# Neural-network predictions for possibly hypothetical materials (not first-principles results)

[ML-hybrid DFT (HSE06)] Hg₂BaS₄ in P2₁/m: estimated energy gap = 2.08 eV
[ML-G0W0 with spin-orbit coupling] Al₂Ga₃P₃S₃ in Pmm2: estimated energy gap = 2.85 eV
[ML-hybrid DFT (HSE06)] Bi₁₂Te₁₀Se₅S₃ in P222₁: estimated energy gap = 0.78 eV
[ML-hybrid DFT (HSE06)] BaMoP₂O₈ in P3̄: estimated energy gap = 1.88 eV
[ML-HSE06+D3] Re₃SeS₅ in Cmc2₁: estimated energy gap = 1.42 eV
[ML-hybrid DFT (HSE06)] Te₂₆PH₂₈NCl₂ in P6₃: estimated energy gap = 1.66 eV
[ML-hybrid DFT (HSE06)] Ta4Sb2WSe2O18 in P-1: estimated energy gap = 2.99 eV
[ML-hybrid DFT (HSE06)] Th₂Pm₂P₈O₂₇ in P1̄ (remark: 4f levels left out): estimated energy gap = 7.12 eV
[ML-hybrid DFT (HSE06)] Al₃AuMo₃Cs₄H₁₈ in P1̄: estimated energy gap = 2.36 eV
[ML-hybrid DFT (HSE06)] CuTi₄O₂ in R3̄m: estimated energy gap = 0.00 eV
[ML-hybrid DFT (HSE06)] CsSiAsTe in C2/c: estimated energy gap = 2.02 eV
[ML-GW (G₀W₀@r2SCAN)] RbNaBr2 in Cmcm: estimated energy gap = 6.86 eV